formula & method & remark & electron injection barrier [eV] \\
\hline
monolayer WSe2 on ZrN(100) & ML-r2SCAN+rVV10 with HSE06 band edges & this method failed a lab check & 0.3 \\